# Predictions of a model fitted to DFT for real and hypothetical materials

When TlBaOBr (space group P1) is calculated with ML-r²SCAN+rVV10, the estimated E_gap is 2.73 eV.